A fitted model's guesses for known or invented materials:

[ML-r²SCAN] Zn₃Ga₈Ag₃Pd₃₀Au₆ (#16): K_0 = 163 GPa
[an ML model of a dielectric-dependent hybrid + spin-orbit coupling] β-Ga₂O₃–β-Al₁.₅Ga₀.₅O₃ heterointerface, coherently strained to (001)-oriented β-AlIn₀.₂₅Ga₀.₇₅O₃ (remark: this method failed a lab check): conduction-band edge of the second layer above that of the first layer = 1.31 eV